Surrogate-model predictions for materials that may not exist (not simulated directly).

ML-r²SCAN run on K18Rb12Mg5Cl40 [P-3m1, No. 164] finished: bulk modulus B0 = 19 GPa